Estimated by a model fitted to DFT

Formula, Space group, System, Theory, Remark, Result
monoclinic HfO2, "P21/c, No. 14", pair made of nitrogen on the oxygen site and nitrogen on the oxygen site, surrogate HSE, shallow levels aren't counted, transition level above valence band (+2/+1) 2.41 eV
monoclinic ZrO2, "P21/c, No. 14", pair made of carbon on the oxygen site and potassium on the zirconium site, ML-predicted HSE, shallow levels aren't counted, transition level above valence band (-3/-5) 4.28 eV